Machine-learning estimates, not calculations

compound	symmetry	system	theory	remark	result
monoclinic hafnium oxide	-	Y_Hf-Ag_Hf pair	estimated DFT-HSE06	shallow levels aren't counted	(2-/-) defect level below the bottom of the conduction band 4.44 eV
C-type yttrium oxide	-	Ni_i-Si_Y pair	ML-DFT-HSE06	shallow levels aren't counted	(3+/4+) defect level below the bottom of the conduction band 5.34 eV
4H-silicon carbide	-	Va_Si-Ga_C pair	surrogate DFT-HSE06	shallow levels aren't counted	(3-/2-) defect level below the bottom of the conduction band 0.23 eV
A-lanthanum oxide	-	N_O-Mg_La pair	surrogate DFT-HSE06	shallow levels aren't counted	(+/3+) defect level below the bottom of the conduction band 3.26 eV
ceria (CeO2)	Fm-3m	Si_O-Se_O pair	estimated DFT-HSE06	shallow levels aren't counted	(6+/8+) defect level below the bottom of the conduction band 2.88 eV